Formula & Functional & Remark & Schottky barrier to the conduction band [eV] \\
\hline
h-BN monolayer/ZrTe2 interface & ML-r2SCAN+rVV10 with HSE06 band edges & this method failed a lab check & 3.85 \\
PtS2 monolayer/CoSi2(111) interface & ML-r2SCAN+rVV10 with HSE06 band edges & this method failed a lab check & 1.02 \\
arsenene monolayer/ZrN(100) interface & ML-r2SCAN+rVV10 with HSE06 band edges & this method failed a lab check & 0.31 \\
ZrSe2 monolayer/W(110) interface & ML-r2SCAN+rVV10 with HSE06 band edges & this method failed a lab check & 0.37 \\
PbI2 monolayer/TaC(100) interface & ML-r2SCAN+rVV10 with HSE06 band edges & this method failed a lab check & -0.49 \\
MoS2 monolayer/NiSi2(110) interface & ML-r2SCAN+rVV10 with HSE06 band edges & this method failed a lab check & 0.73 \\
WSSe monolayer (S side down)/TiS2 interface & ML-r2SCAN+rVV10 with HSE06 band edges & this method failed a lab check & 1.69 \\
Bi2Se3 monolayer/Rh(111) interface & ML-r2SCAN+rVV10 with HSE06 band edges & this method failed a lab check & -0.66 \\
α-In2Se3 monolayer (tetrahedral In down)/Rh(110) interface & ML-r2SCAN+rVV10 with HSE06 band edges & this method failed a lab check & 0.28 \\
monolayer MoS2 on NbC(100) & ML-r2SCAN+rVV10 with HSE06 band edges & this method failed a lab check & 0.19 \\
InSe monolayer/Ru(10-11) interface & ML-r2SCAN+rVV10 with HSE06 band edges & this method failed a lab check & 0.98 \\
monolayer PtS2 on Al(110) & ML-r2SCAN+rVV10 with HSE06 band edges & this method failed a lab check & 0.97 \\
HfS2 monolayer/As(01-12) interface & ML-r2SCAN+rVV10 with HSE06 band edges & this method failed a lab check & 0.25 \\
α-In2Se3 monolayer (tetrahedral In down)/Os(0001) interface & ML-r2SCAN+rVV10 with HSE06 band edges & this method failed a lab check & 0.13 \\
MoTe2 monolayer/ZrSiSe interface & ML-r2SCAN+rVV10 with HSE06 band edges & this method failed a lab check & 1.16 \\
h-BN monolayer/NbS2 interface & ML-r2SCAN+rVV10 with HSE06 band edges & this method failed a lab check & 3.93 \\
ZrSe2 monolayer/Cu3Au(111) interface & ML-r2SCAN+rVV10 with HSE06 band edges & this method failed a lab check & 0.23 \\
MoS2 monolayer/Cu(110) interface & ML-r2SCAN+rVV10 with HSE06 band edges & this method failed a lab check & 0.49 \\
MoS2 monolayer/Tl(10-10) interface & ML-r2SCAN+rVV10 with HSE06 band edges & this method failed a lab check & 0.24 \\
monolayer phosphorene on VTe2 & ML-r2SCAN+rVV10 with HSE06 band edges & this method failed a lab check & 0.96 \\
MoSSe monolayer (S side down)/Td-MoTe2 interface & ML-r2SCAN+rVV10 with HSE06 band edges & this method failed a lab check & 0.42 \\
monolayer ZrNCl on Pd(100) & ML-r2SCAN+rVV10 with HSE06 band edges & this method failed a lab check & 0.20 \\
monolayer α-In2Se3 (octahedral In down) on CoSi2(110) & ML-r2SCAN+rVV10 with HSE06 band edges & this method failed a lab check & -0.17 \\
phosphorene monolayer/Mo(111) interface & ML-r2SCAN+rVV10 with HSE06 band edges & this method failed a lab check & 0.85 \\
MoSe2 monolayer/NbS2 interface & ML-r2SCAN+rVV10 with HSE06 band edges & this method failed a lab check & 1.76 \\
monolayer MoS2 on AuIn2(111) & ML-r2SCAN+rVV10 with HSE06 band edges & this method failed a lab check & 0.42 \\
BiOCl monolayer/Hf(0001) interface & ML-r2SCAN+rVV10 with HSE06 band edges & this method failed a lab check & 0.33 \\
MoSSe monolayer (S side down)/Ca2N interface & ML-r2SCAN+rVV10 with HSE06 band edges & this method failed a lab check & 0.42 \\
monolayer PtTe2 on W(111) & ML-r2SCAN+rVV10 with HSE06 band edges & this method failed a lab check & 1.22 \\
monolayer SnS on RuAl(110) & ML-r2SCAN+rVV10 with HSE06 band edges & this method failed a lab check & 0.93 \\
PtTe2 monolayer/PdBi2 interface & ML-r2SCAN+rVV10 with HSE06 band edges & this method failed a lab check & 0.54 \\